Learned estimates of DFT results for known or invented materials (not calculations).

ML-r2SCAN run on tetragonal In5W2 [#127] finished: transverse sound velocity = 2.20 km s⁻¹